Properties predicted by machine learning:

| compound | symmetry | system | theory | result |
|---|---|---|---|---|
| xenotime ErPO4 | - | at 300 K | ML-r²SCAN | phonon thermal conductivity of the isotopically pure crystal 16.6 W m⁻¹ K⁻¹ |
| Mg3Be4Te7 | P2_1, no. 4 | at 300 K | ML-r²SCAN+rVV10 | phonon thermal conductivity of the isotopically pure crystal 11.1 W m⁻¹ K⁻¹ |
| RhAlO3 | R-3c, no. 167 | - | ML-r²SCAN | isotopically pure average lattice thermal conductivity at 300 K (r2SCAN, BTE) 47 W m⁻¹ K⁻¹ |
| RhCrF6 | R-3, no. 148 | at 300 K | ML-r²SCAN+U | phonon thermal conductivity of the isotopically pure crystal 21.4 W m⁻¹ K⁻¹ |